* K₂AsP₂ (Fddd): ML-HSE06 estimated band gap 1.28 eV
* CaZnF₄ (I4/mcm): ML-HSE06 estimated band gap 7.21 eV
* C₉H₂₁Ag (Pc): ML-HSE06 estimated band gap 5.40 eV
* KNaCeBr₆ (P4₂nm): ML-HSE06 estimated band gap 2.48 eV
* Ba3YBi2O9 (P-3m1): ML-HSE06 estimated band gap 0.00 eV
* NaYScSbO₆ (Pc): ML-HSE06 estimated band gap 5.74 eV
* Na6Cu3Pt6PbO19 (C2/m): ML-DD-r²SCANH with spin-orbit coupling estimated band gap 2.58 eV
* NiTe₆O₁₃ (R3̄): ML-HSE06 estimated band gap 4.12 eV